Estimates from a network trained on simulations (not simulated directly):

compound & space group & case & theory & remark & result \\
\hline
C14H12CdN8O2 & P-1 & - & ML-r2SCAN+rVV10 shifted to the HSE06 gap & - & zero-frequency electronic refractive index 1.82 \\
La2GaSn2 & C2/m & - & ML-r2SCAN & - & formation energy with SOC -0.82 eV atom⁻¹ \\
Cu3PdAl & Cmcm & - & ML-r2SCAN & - & reflectance at a wavelength of 550 nm 60.3 % \\
In9Ru2Ca & P6/mmm & - & ML-r2SCAN & - & ρ0λ product 27.3 ×10⁻¹⁶ Ω m² \\
Al2CuMgTe4 & I-4 & missing Cu atom & ML-DD-RSH-CAM & further charges may be stable & E_CBM - E(0/-) 1.98 eV \\
RhAg2InK2Br4F8 & P1 & - & ML-r2SCAN+U & - & cv at 298 K 0.416 J/(g K) \\
IrCo2In12Mn & R-3m & - & ML-r2SCAN & - & largest atomic magnetic moment 3.63 Bohr magnetons \\
Ni(001)/Ru-terminated RuSi(111) interface & - & - & ML-r2SCAN+rVV10 & - & interfacial distance 1.62 Å \\
amorphous Nb83Ga14Ti3 oxide & - & - & ML-r2SCAN+rVV10 & a learned potential made the glass & ⟨CN_cation⟩ 5.38 \\
CdV4Tl3Ge2Cl24 & P-1 & - & ML-r2SCAN+U+rVV10 & - & magnetization M 0.168 μB/atom \\
SnZnHf4C2 & P-43m & - & ML-r2SCAN & - & interband imaginary permittivity ε″ at 2 eV 15.3 \\
In2CrF6 & P-1 & at 300 K & ML-r2SCAN+U & - & lattice contribution to the thermal diffusivity 0.68 mm²/s \\